Properties predicted by machine learning for known or invented materials

Crystal & Symmetry & Case & Method & Result \\
\hline
GaFeAu2 & P1 & - & ML-r2SCAN & predicted band-gap energy 0.00 eV \\
Co-Ir-Ru compound Co$_3$Ir$_2$Ru$_3$ & C2/m & (101) surface & an ML model of the study of adsorption in HSE06+D4 (starting from r²SCAN's structures) & HSE06+D4 adsorption energy of hydrogen -0.81 eV \\